The numbers that follow are not calculations or measurements: all are machine-learned estimates of what the specified method would give. Some random noise has been added.

When the Sr/Si (001) heterointerface hosting a substitutional Be atom (remark: an idealized interface) is treated with ML-estimated r²SCAN, the best-site segregation energy (interface minus semiconductor interior) is -1.3 eV.
Q: What is the ML-estimated r²SCAN minimum segregation energy (interface minus semiconductor interior, at the most favourable site) for one Cr atom in an interstitial position at the ScNi2Ga/Si (001) interface (remark: an idealized interface)? A: -1.42 eV.
The ML-estimated r²SCAN value of the segregation energy per dopant atom for Mo at an interstitial site at the SiGe (110) face beneath a layer of TiCu2Al (remark: an idealized interface) is -2.5 eV.
Evaluating the segregation energy (minimum dopant energy over interface sites minus its energy within the semiconductor) for Zn on a host lattice site at the junction of LaIr5 and Si (111) (remark: an idealized interface) with ML-estimated r²SCAN gives -2.4 eV.
ML-estimated r²SCAN interfacial segregation energy (energy at the preferred interface site, taking the semiconductor interior as zero) for Na at an interstitial site located at the Si (001)/YGa2 boundary (remark: an idealized interface): -1.3 eV.
ML-estimated r²SCAN segregation energy (final minus initial energy as the dopant leaves the semiconductor interior for the best interface site) for one P atom in place of a host Ge atom at the NiSi2/Ge (111) interface (remark: an idealized interface): -1.2 eV.
In this work, the segregation energy (minimum dopant energy over interface sites minus its energy within the semiconductor) for interstitial Ni sitting between the ZrO1.71N0.19 film and the SiGe3 (001) surface (remark: an idealized interface; a learned potential made the glass) at the ML-estimated r²SCAN level is about -0.7 eV.
